| Crystal | Space group | Functional | Interband ε2 at 2 eV |
|---|---|---|---|
| tetragonal CrNi5Cu2 | I4/mmm | ML-r2SCAN | 27.0 |
| tetragonal TiAgPdAu | I-4m2 | ML-r2SCAN | 21.5 |
| cubic Sr2MgMnO6 | Fm-3m | ML-r2SCAN | 0.82 |
| rhombohedral Hf2AlCu2Si2Rh3 | R3m | ML-r2SCAN | 18.5 |
| ZnTiIrCu | F-43m | ML-r2SCAN | 21.4 |
| Ni14CuSi | Amm2 | ML-r2SCAN | 20.6 |
| tetragonal MnFeBe2 | P4/mmm | ML-r2SCAN | 19.2 |
| V5Cu | C2/m | ML-r2SCAN | 23.6 |
| Hf2SiAl3 | R-3m | ML-r2SCAN | 30.8 |
| hexagonal Zr4Fe6CoNi | P63/mmc | ML-r2SCAN | 26.2 |
| orthorhombic La2Au9Al16 | Immm | ML-r2SCAN | 21.1 |
| tetragonal LaHoRuZn | P4mm | ML-r2SCAN | 20.0 |
| tetragonal Sr2Ca2Ga2Ag19Pd7 | I-4m2 | ML-r2SCAN | 10.2 |
| cubic Cu3Sb12Ir4Rh2 | Fd-3m | ML-r2SCAN | 21.3 |
| LaY14Mg | Amm2 | ML-r2SCAN | 17.2 |
| V2Ni9Zn | P4/mmm | ML-r2SCAN | 41.4 |